Compound & Symmetry & System & Functional & Remark & Result \\
\hline
P4/mmm MnPt(110) on P3121 Te(10-10) & - & - & ML-r²SCAN+rVV10 with HSE06 band edges & this method failed a lab check & Schottky barrier height for electrons 0.21 eV \\
TlPuV2O8 & C2/m & (001) surface & ML-r²SCAN & - & IP 6.44 eV \\
InRh$_{6}$Si$_{4}$ & Cmmm & - & ML-r²SCAN & - & G 81 GPa \\
SrS$_{2}$F & C2/m & - & ML-r²SCAN & - & electron effective mass 0.72 m0 \\
Bi$_{12}$TiO$_{20}$(100) & I23 & from the bulk band edges & ML-r²SCAN & - & IP 5.44 eV \\
non-crystalline silicon-tellurium-selenium (26 at.% Si, 8 at.% Te and 66 at.% Se) & - & - & ML-r²SCAN+rVV10 & a learned potential made the glass & E-modulus 12.0 GPa \\
FeCo$_{2}$Be & I$\bar{4}$m2 & - & ML-r²SCAN & - & free-carrier plasma frequency 6.22 eV \\
Cu2Nb2Se3S & C2 & at 300 K & ML-r²SCAN & - & lattice contribution to thermal conductivity in the isotopically pure limit 4.2 W m⁻¹ K⁻¹ \\
CoCrSi$_{4}$ & P4/mmm & - & ML-r²SCAN & without LO-TO splitting & maximum zone-center phonon frequency (no LO-TO splitting) 458 cm⁻¹ \\
PbS(100) (Fm$\bar{3}$m)/Na$_{2}$PtO$_{2}$(011) (Immm) interface, fit 4 & - & - & ML-r²SCAN+rVV10 & this method failed a lab check & work of separation 0.58 J m-2 \\
Sr$_{2}$CaTeO$_{6}$(111) & Fm$\bar{3}$m & - & ML-r²SCAN+rVV10 & - & IP 3.59 eV \\
non-crystalline Ti$_{21.1}$In$_{10}$Al$_{4.7}$O$_{64.2}$ & - & - & ML-r²SCAN & a learned potential made the glass & ε(0) 22.4 \\
β-(Al$_{0.625}$Ga$_{0.375}$)$_{2}$O$_{3}$/β-(Al$_{0.375}$Ga$_{0.625}$)$_{2}$O$_{3}$ heterostructure, pseudomorphic on β-AlGaO$_{3}$(010) & - & - & an ML model of a dielectric-dependent hybrid+SOC & this method failed a lab check & conduction band lineup (β-Al$_{0.75}$Ga$_{1.25}$O$_{3}$ measured from β-Al$_{1.25}$Ga$_{0.75}$O$_{3}$) -0.55 eV \\
CaSnO3/SrHf0.5Sn0.5O3 on LaInO3(001) & - & - & an ML model of a dielectric-dependent hybrid+SOC & this method failed a lab check & valence band lineup (CaSnO$_{3}$ measured from SrHf$_{0.5}$Sn$_{0.5}$O$_{3}$) 0.00 eV \\
Al$_{2}$GeS$_{4}$ & C2/m & Ge-on-Al antisite (Ge$_\text{Al}$), in the growth regime where the defect forms most readily & ML-r²SCAN with HSE06 band edges & further charges may be stable & formation energy (E$_{F}$ = E$_{g}$/2) 0.50 eV \\
Al$_{2}$TiO$_{5}$(100) & P$\bar{1}$ & from the bulk band edges & ML-r²SCAN & - & IP 7.55 eV \\